Properties predicted by machine learning for materials that may not exist (not simulated directly).

We ran ML-DFT (r2SCAN) on W3Ta/a-ZrO2 (remark: a learned potential made the glass) and found that its work of adhesion W_ad for rigid separation is 3.41 J m⁻².

We ran ML-DFT (r2SCAN) on crystalline Mo3BeC4/a-HfSiO4 (remark: a learned potential made the glass) and found that its work of adhesion W_ad for rigid separation is 0.92 J m⁻².

When Re3Cr/a-HfO2 is calculated with ML-DFT (r2SCAN) (remark: a learned potential made the glass), the work of adhesion W_ad for rigid separation is 2.90 J m⁻².

When CuY/a-HfO2 is calculated with ML-DFT (r2SCAN) (remark: a learned potential made the glass), the work of adhesion W_ad for rigid separation is 3.38 J m⁻².

We ran ML-DFT (r2SCAN) on largely disordered Al3Zr/a-ZrO2 (remark: a learned potential made the glass) and found that its work of adhesion W_ad for rigid separation is 2.37 J m⁻².

We ran ML-DFT (r2SCAN) on Zn3Ag/a-HfO2 (remark: a learned potential made the glass) and found that its work of adhesion W_ad for rigid separation is 0.80 J m⁻².

When LuV on amorphous ZrO2 is calculated with ML-DFT (r2SCAN) (remark: a learned potential made the glass), the work of adhesion W_ad for rigid separation is 4.34 J m⁻².

We ran ML-DFT (r2SCAN) on AuTi/a-HfO2 (remark: a learned potential made the glass) and found that its work of adhesion W_ad for rigid separation is 2.90 J m⁻².

We ran ML-DFT (r2SCAN) on MoCd/a-Al2O3, with 2 O/nm² at the interface (remark: a learned potential made the glass) and found that its work of adhesion W_ad for rigid separation is 1.55 J m⁻².

When crystalline V3NbC4/a-HfO2 is calculated with ML-DFT (r2SCAN) (remark: a learned potential made the glass), the work of adhesion W_ad for rigid separation is 1.29 J m⁻².

When TcCd/a-ZrO2 is calculated with ML-DFT (r2SCAN) (remark: a learned potential made the glass), the work of adhesion W_ad for rigid separation is 0.70 J m⁻².

We ran ML-DFT (r2SCAN) on Ti3Ta/a-ZrO2 (remark: a learned potential made the glass) and found that its work of adhesion W_ad for rigid separation is 4.53 J m⁻².

We ran ML-DFT (r2SCAN) on Co/a-HfO2 (remark: a learned potential made the glass) and found that its work of adhesion W_ad for rigid separation is 2.06 J m⁻².

When Al3Ta/a-Al2O3, with 7 O/nm² at the interface is calculated with ML-DFT (r2SCAN) (remark: a learned potential made the glass), the work of adhesion W_ad for rigid separation is 2.20 J m⁻².

We ran ML-DFT (r2SCAN) on SbCu on amorphous HfO2 (remark: a learned potential made the glass) and found that its work of adhesion W_ad for rigid separation is 0.28 J m⁻².

We ran ML-DFT (r2SCAN) on crystalline NbRh/a-ZrO2 (remark: a learned potential made the glass) and found that its work of adhesion W_ad for rigid separation is 3.57 J m⁻².

We ran ML-DFT (r2SCAN) on HfBa/a-ZrO2 (remark: a learned potential made the glass) and found that its work of adhesion W_ad for rigid separation is 2.82 J m⁻².

We ran ML-DFT (r2SCAN) on crystalline W3Ru on amorphous ZrO2 (remark: a learned potential made the glass) and found that its work of adhesion W_ad for rigid separation is 3.07 J m⁻².

When Re3Sr/a-Al2O3 is calculated with ML-DFT (r2SCAN) (remark: a learned potential made the glass), the work of adhesion W_ad for rigid separation is 1.95 J m⁻².

We ran ML-DFT (r2SCAN) on W3Zr/a-SiO2 (remark: a learned potential made the glass) and found that its work of adhesion W_ad for rigid separation is 2.41 J m⁻².

When largely disordered Hf3Pd/a-HfO2 is calculated with ML-DFT (r2SCAN) (remark: a learned potential made the glass), the work of adhesion W_ad for rigid separation is 4.09 J m⁻².

When crystalline Si3ZrN4/a-Al2O3, with 7 O/nm² at the interface is calculated with ML-DFT (r2SCAN) (remark: a learned potential made the glass), the work of adhesion W_ad for rigid separation is 3.71 J m⁻².

When crystalline AgC on amorphous Al2O3 with 7 O/nm² between them is calculated with ML-DFT (r2SCAN) (remark: a learned potential made the glass), the work of adhesion W_ad for rigid separation is 2.26 J m⁻².

We ran ML-DFT (r2SCAN) on AuSr/a-Al2O3 (remark: a learned potential made the glass) and found that its work of adhesion W_ad for rigid separation is 1.77 J m⁻².